compound, symmetry, system, theory, remark, result
BaSnO3/PbSn0.25Zr0.75O3 heterostructure (substrate: BaSnO3(001)), -, -, an ML model of a dielectric-dependent hybrid+SOC, this method failed a lab check, conduction band offset (PbZr0.75Sn0.25O3 relative to BaSnO3) 1.55 eV
amorphous Si35Zr25Sc22Al18 oxynitride with 38% N, -, -, ML-r2SCAN+rVV10, a learned potential made the glass, E_form -2.59 eV/atom
AlZn3Ga12, C2/m, -, ML-r2SCAN, -, enthalpy of formation 0.13 eV/atom
PaPO5, Pnma, -, ML-r2SCAN, -, r2SCAN-calculated ε_inf 3.23
Li2Pd5H3, I4/mmm, -, ML-r2SCAN, -, elastic shear modulus 44.3 GPa
ZrC2Si2, I4/mmm, -, ML-r2SCAN, -, B0 208 GPa
SrSi2O2, I4/mmm, (103) slab, ML-r2SCAN+rVV10, -, electron work function 3.53 eV
Ca2V2Bi6SeO15, I-42m, temperature: 300, ML-r2SCAN, -, "lattice contribution to the thermal conductivity at 300 K (directional average, single isotope per element, r2SCAN + BTE) 0.83 W/m-K"
SrSb2Se4, I41/amd, -, ML-r2SCAN, -, r2SCAN-calculated ε_inf 9.7
α-Ga2O3(11-20) contacted by RuAl, -, -, ML-r2SCAN, -, interfacial energy -1.34 J/m2
CdBeSe2, P1, Be-on-Se antisite, ML-r2SCAN+rVV10 with HSE06 band edges, further charges may be stable, (+1/0) CTL above the VBM 1.68 eV
BaRa3Al8O16, P21, -, ML-HSE06, without LO-TO splitting, highest optical phonon frequency at Γ 930 cm^-1
V3C2, Fddd, "neutral vacancy on the C sublattice, at the C-rich extreme", ML-r2SCAN, -, formation energy 1.57 eV
TlMg2InO4, Cm, -, ML-r2SCAN, -, r2SCAN-calculated ε_inf 4.62
C49-TiSi2 on Ga2AsSb(001), -, -, ML-r2SCAN, -, interfacial energy 0.84 J/m2
chalcopyrite-type CuFeSe2, -, absolute temperature 300 K, ML-r2SCAN, -, κL (isotopically pure) 7.6 W/m-K
cubic ScN(100) grown on tetragonal CuInS2(101), -, -, ML-r2SCAN+rVV10 with HSE06 band edges, -, valence band offset (ScN relative to CuInS2) 0.42 eV
Mg11ZnPd7, I-42m, -, ML-r2SCAN, -, estimated bandgap energy 0.00 eV
C17H13NO3, P-1, "(100) slab, from the bulk band edges", ML-HSE06, -, ionization potential (IP) 5.74 eV
AlSb/MgS0.25Te0.75 on GaSb(001), -, -, ML-HSE06+SOC, this method failed a lab check, valence band offset (AlSb relative to MgS0.25Te0.75) 1.25 eV
B2P2H7F3, P1, -, ML-r2SCAN+rVV10, -, B0 10.1 GPa
film of cubic Ag(111) on tetragonal Ba2SnO4(001), -, -, ML-r2SCAN+rVV10 with HSE06 band edges, this method failed a lab check, n-type barrier height 1.95 eV
Pt2ZnSn2, P-6, -, "ML-r2SCAN+rVV10, from the Fermi surface", -, mean plasma frequency 4.99 eV
PdTe on Ge(111), -, -, ML-r2SCAN, -, interfacial energy 0.33 J/m2